Estimates, from a fitted model

# ML-estimated melting point [kelvins]
Cl6 Eu1 Rb3: 979
Ce1 I6 K3: 857
Cd2 Cl6 Se1: 643
Co1 O4 Ta1: 2003
Eu1 Pb2: 1161
As1 Ba1 Na1: 1372
Nb1 O7 Pr3: 2257
K2 Sb1: 973
Al2 Si1: 950
Er4PbTe3: 2166
Ce26V8In9: 1110
Ag5 Al3: 1034
Au7 Mn1 Nb24: 1853
Dy23 Sr6: 1277
tetragonal Gd1 Li1 Te2 (I$\bar{4}$2d, #122): 1515
B15 Cs3 Fe2 O28 Ti1: 1174
Hg3SbBr6: 516
Sm3SnBr13: 757
tetragonal Bi9 Ho26 Ru8 (P4/mbm, #127): 1509
Ge2 Nd2 O7: 1739
Ce2 Cl6 O19: 465
Fm-3m Cs3CeI6: 934
Gd3Si5: 1747
Cu$_{0.1}$Ag$_{0.9}$I: 715